ML-DFT (r2SCAN) predicts that RuCaN3 [P2/m, monoclinic] has a speed of sound (transverse waves) of 3.16 km s⁻¹. ML-DFT (r2SCAN) predicts that Sn4Nb2Y3 [C2/m, monoclinic] has a speed of sound (transverse waves) of 2.53 km s⁻¹. ML-DFT (r2SCAN) predicts that RhV5Ti6 [Immm, orthorhombic] has a speed of sound (transverse waves) of 2.84 km s⁻¹. ML-DFT (r2SCAN) predicts that Ag2FeNb2MnSe7 [I4/mmm, tetragonal] has a speed of sound (transverse waves) of 1.87 km s⁻¹. ML-DFT (r2SCAN) predicts that ZnRhLa3 [Fmmm, orthorhombic] has a speed of sound (transverse waves) of 1.21 km s⁻¹. ML-DFT (r2SCAN) gives WPtZrHf3 [R-3m, rhombohedral] a speed of sound (transverse waves) of 2.07 km s⁻¹. ML-DFT (r2SCAN) gives H3O5LiS [Pna2_1, orthorhombic] a speed of sound (transverse waves) of 2.89 km s⁻¹. ML-DFT (r2SCAN) gives Sr3Zn2Mg4 [P-3m1] a speed of sound (transverse waves) of 1.99 km s⁻¹.